- monoclinic SbAsS4 (space group P21/m, No. 11): ML-r²SCAN+rVV10 shifted to the HSE06 gap α_dir(589 nm) 3.2 per μm
- CsSbF6 (space group R-3): ML-r²SCAN shifted to the HSE06 gap α_dir(589 nm) 0.0 per μm
- monoclinic Ca3SnSe (space group P21/c, No. 14): ML-r²SCAN+rVV10 shifted to the HSE06 gap α_dir(589 nm) 38.9 per μm
- orthorhombic La3Te4Cl (space group Pnma, No. 62): ML-r²SCAN+rVV10 shifted to the HSE06 gap α_dir(589 nm) 6.1 per μm
- trigonal Mn2BrCl3 (space group P-3m1, No. 164): ML-r²SCAN+U+rVV10 shifted to the HSE06 gap α_dir(589 nm) 0.0 per μm
- tetragonal Ag2CaCeF8 (space group I-4, No. 82): ML-r²SCAN shifted to the HSE06 gap α_dir(589 nm) 1.8 per μm
- triclinic YAg3PdO4 (space group P1, No. 1): ML-r²SCAN+U shifted to the HSE06 gap α_dir(589 nm) 1.5 per μm
- AgGaGeSe4 (space group I-4): ML-r²SCAN+rVV10 shifted to the HSE06 gap α_dir(589 nm) 0.2 per μm
- trigonal Rb2LiAlBr6 (space group P-3m1, No. 164): ML-r²SCAN+rVV10 shifted to the HSE06 gap α_dir(589 nm) 0.0 per μm
- monoclinic K15La2In3P10 (space group P21/c, No. 14): ML-r²SCAN shifted to the HSE06 gap α_dir(589 nm) 4.0 per μm
- monoclinic Tl2YBr2Cl4 (space group C2/m, No. 12): ML-r²SCAN+rVV10 shifted to the HSE06 gap α_dir(589 nm) 0.0 per μm
- rhombohedral Cs4RbK3Cl8 (space group R-3m, No. 166): ML-r²SCAN shifted to the HSE06 gap α_dir(589 nm) 0.0 per μm
- CdBa4O5 (space group I-4m2): ML-r²SCAN shifted to the HSE06 gap α_dir(589 nm) 0.0 per μm
- Dy2OS2 (space group P21/c): ML-r²SCAN shifted to the HSE06 gap α_dir(589 nm) 0.0 per μm
- orthorhombic RbAuS (space group Cmcm, No. 63): ML-r²SCAN+rVV10 shifted to the HSE06 gap α_dir(589 nm) 0.0 per μm
- triclinic LiBaMgInTe3 (space group P-1, No. 2): ML-r²SCAN+rVV10 shifted to the HSE06 gap α_dir(589 nm) 0.1 per μm
- C9H10Br3NO (space group P-1): ML-r²SCAN+rVV10 shifted to the HSE06 gap α_dir(589 nm) 0.0 per μm
- rhombohedral Ge5H6Mo2O2S (space group R3m, No. 160): ML-r²SCAN+rVV10 shifted to the HSE06 gap α_dir(589 nm) 0.1 per μm
- triclinic Mg6Si3GeH8O18 (space group P-1, No. 2): ML-r²SCAN+U+rVV10 shifted to the HSE06 gap α_dir(589 nm) 0.0 per μm
- Cs2OsO2I4 (space group I4/mmm): ML-r²SCAN+rVV10 shifted to the HSE06 gap α_dir(589 nm) 0.0 per μm
- triclinic Ni7Ag3P6N5O30 (space group P-1, No. 2): ML-r²SCAN+U shifted to the HSE06 gap α_dir(589 nm) 0.0 per μm
- InBP2 (space group I-42d): ML-r²SCAN+rVV10 shifted to the HSE06 gap α_dir(589 nm) 0.2 per μm
- monoclinic AgInI2 (space group C2/m, No. 12): ML-r²SCAN shifted to the HSE06 gap+SOC α_dir(589 nm) 1.2 per μm
- CsAuTe (space group R-3): ML-r²SCAN+rVV10 shifted to the HSE06 gap α_dir(589 nm) 0.3 per μm